Estimates for ideal, clean interfaces

Within surrogate r²SCAN+rVV10, cubic copper tantalum sulfide (110) deposited on tetragonal Si3Ge(112) [diamond structure (110)] is found to have an ideal work of separation of 1.17 J m⁻².
Within surrogate r²SCAN+rVV10, the interface between tin(100) and Zr-terminated calcium zirconate (010) (remark: this method failed a lab check: a work of adhesion's change between two substrates) is found to have an ideal work of separation of 0.68 J m⁻².
Within surrogate r²SCAN+rVV10, Pnnm NiSb2(010) on Pna21 ZnSiN2(010) (remark: this method failed a lab check: work of separation) is found to have an ideal work of separation of 1.17 J m⁻².
Within surrogate r²SCAN+rVV10, tetragonal titanium trialuminide (112) deposited on cubic HoTl(110) is found to have an ideal work of separation of 2.2 J m⁻².